| crystal | symmetry | functional | average elastic wave velocity v$_m$ [km/s] |
|---|---|---|---|
| BaNiRhCu | R3m | ML-r2SCAN | 2.21 |
| In$_5$Nb$_4$Hf | P4/mmm, #123 | ML-r2SCAN | 2.78 |
| In$_3$CuNa$_2$ | R$\bar{3}$, #148 | ML-r2SCAN | 2.00 |
| Al$_4$Zn$_3$AgCa$_2$ | P$\bar{4}$m2, #115 | ML-r2SCAN | 3.13 |
| InGaPt$_2$ | P4/mmm, #123 | ML-r2SCAN | 2.04 |
| ZnP2 | P21/c | ML-r2SCAN | 3.99 |
| Al$_2$Ga$_3$Hf$_3$ | Cmcm, #63 | ML-r2SCAN | 3.10 |
| LuPd6Te | P4/mmm | ML-r2SCAN | 2.20 |